Estimates from a network trained on simulations for possibly hypothetical materials

We ran ML-r2SCAN+rVV10 with HSE06 band edges on R-3m SrSn2As2(0001) on P21/c LaVO4(010) (remark: this method failed a lab check) and found that its φ_Bn is 0.7 eV. When P6/mmm YSi2(10-10) on Fd-3m Ge(100) is calculated with ML-r2SCAN+rVV10 with HSE06 band edges (remark: this method failed a lab check), the φ_Bn is 0.6 eV. We ran ML-r2SCAN+rVV10 with HSE06 band edges on an orthorhombic YGe(111)/orthorhombic Tl2BeF4(100) stack (remark: this method failed a lab check) and found that its φ_Bn is 1.4 eV. When Fm-3m Ir(110) on P63mc GaN(0001)A, fit 3 is calculated with ML-r2SCAN+rVV10 with HSE06 band edges (remark: this method failed a lab check), the φ_Bn is 1.5 eV. We ran ML-r2SCAN+rVV10 with HSE06 band edges on a cubic YB12(100)/tetragonal PbTiO3(100) stack (remark: this method failed a lab check) and found that its φ_Bn is 0.4 eV. We ran ML-r2SCAN+rVV10 with HSE06 band edges on a cubic YH2(111)/tetragonal MgF2(100) stack (remark: this method failed a lab check) and found that its φ_Bn is 1.7 eV. When a cubic LaRu2(100)/monoclinic HfO2(11-1) stack is calculated with ML-r2SCAN+rVV10 with HSE06 band edges (remark: this method failed a lab check), the φ_Bn is 1.5 eV. We ran ML-r2SCAN+rVV10 with HSE06 band edges on Fm-3m Cu(100) on Pnma SrY2O4(001) (remark: this method failed a lab check) and found that its φ_Bn is 1.9 eV. When Pm-3m RuAl(100) on I-42d CuAlS2(110) is calculated with ML-r2SCAN+rVV10 with HSE06 band edges (remark: this method failed a lab check), the φ_Bn is 1.7 eV. We ran ML-r2SCAN+rVV10 with HSE06 band edges on a face-centered cubic Pd(100)/rhombohedral Ga7Te10(01-12) stack (remark: this method failed a lab check) and found that its φ_Bn is 1.0 eV. When a cubic ScPt(110)/trigonal HfS2(0001) stack is calculated with ML-r2SCAN+rVV10 with HSE06 band edges (remark: this method failed a lab check), the φ_Bn is 0.2 eV. We ran ML-r2SCAN+rVV10 with HSE06 band edges on an orthorhombic PtGe(101)/high-temperature BaSiO3(001) stack (remark: this method failed a lab check) and found that its φ_Bn is 2.8 eV. When Fm-3m Pd(100) on Fm-3m NaBr(110) is calculated with ML-r2SCAN+rVV10 with HSE06 band edges (remark: this method failed a lab check), the φ_Bn is 1.9 eV. We ran ML-r2SCAN+rVV10 with HSE06 band edges on a cubic ScSb(100)/rhombohedral KTbS2(10-14) stack (remark: this method failed a lab check; 4f levels left out) and found that its φ_Bn is 0.9 eV. When a hexagonal Sm(0001)/rhombohedral Ga2O3(0001) stack is calculated with ML-r2SCAN+rVV10 with HSE06 band edges (remark: this method failed a lab check; 4f levels left out), the φ_Bn is 0.2 eV. We ran ML-r2SCAN+rVV10 with HSE06 band edges on P-3m1 PdTe2(0001) on Pnnm RuSb2(101) (remark: this method failed a lab check) and found that its φ_Bn is 0.3 eV. We ran ML-r2SCAN+rVV10 with HSE06 band edges on a body-centered cubic V(110)/cubic BAs(100) stack (remark: this method failed a lab check) and found that its φ_Bn is 1.1 eV. When an orthorhombic NiGe(101)/tetragonal BaSrTi2O6(100) [perovskite (110)] stack, coincidence cell 3 is calculated with ML-r2SCAN+rVV10 with HSE06 band edges (remark: this method failed a lab check), the φ_Bn is 0.1 eV. We ran ML-r2SCAN+rVV10 with HSE06 band edges on a hexagonal Zr(0001)/rhombohedral InSe(0001) stack (remark: this method failed a lab check) and found that its φ_Bn is 0.7 eV. When P4/mbm Mo3B2(201) on R-3m KSmS2(10-14) is calculated with ML-r2SCAN+rVV10 with HSE06 band edges (remark: this method failed a lab check; 4f levels left out), the φ_Bn is 0.7 eV. When a cubic YMg(110)/rhombohedral LaAlO3(10-14) stack, coincidence cell 2 is calculated with ML-r2SCAN+rVV10 with HSE06 band edges (remark: this method failed a lab check), the φ_Bn is 0.7 eV. When a hexagonal NbN(10-11)/monoclinic Nb2O5(100) stack is calculated with ML-r2SCAN+rVV10 with HSE06 band edges (remark: this method failed a lab check), the φ_Bn is 0.3 eV. When a C49 HfGe2(010)/trigonal BaMg2Sb2(0001) stack is calculated with ML-r2SCAN+rVV10 with HSE06 band edges (remark: this method failed a lab check), the φ_Bn is 0.4 eV. We ran ML-r2SCAN+rVV10 with HSE06 band edges on P63/mmc Zr(0001) on P21 HfZrO4(10-2) [ferroelectric hafnia (210)] (remark: this method failed a lab check) and found that its φ_Bn is 1.1 eV. When a Fe2P-type Pd2Si(0001)/cubic MgS(100) stack, coincidence cell 2 is calculated with ML-r2SCAN+rVV10 with HSE06 band edges (remark: this method failed a lab check), the φ_Bn is 1.5 eV. We ran ML-r2SCAN+rVV10 with HSE06 band edges on an orthorhombic TiGe2(111)/β-ZrMo2O8(001) stack (remark: this method failed a lab check) and found that its φ_Bn is 0.4 eV. When a bcc Cr(110)/tetragonal AgInS2(103) stack is calculated with ML-r2SCAN+rVV10 with HSE06 band edges (remark: this method failed a lab check), the φ_Bn is 0.2 eV. We ran ML-r2SCAN+rVV10 with HSE06 band edges on a tetragonal NbP(001)/cubic CdSe(110) stack (remark: this method failed a lab check) and found that its φ_Bn is -0.1 eV. When I4/mmm In(101) on Cmc21 BaMgF4(010) is calculated with ML-r2SCAN+rVV10 with HSE06 band edges (remark: this method failed a lab check), the φ_Bn is 3.0 eV. We ran ML-r2SCAN+rVV10 with HSE06 band edges on a Cu3Au-type VIr3(100)/cubic BaSnO3(100) stack (remark: this method failed a lab check) and found that its φ_Bn is -0.5 eV. When an orthorhombic Ni2Si(101)/rhombohedral Te4O9(0001) stack is calculated with ML-r2SCAN+rVV10 with HSE06 band edges (remark: this method failed a lab check), the φ_Bn is 0.7 eV. We ran ML-r2SCAN+rVV10 with HSE06 band edges on a 3C-Ag(100)/cubic Lu2Ti2O7(100) stack (remark: this method failed a lab check) and found that its φ_Bn is 1.2 eV.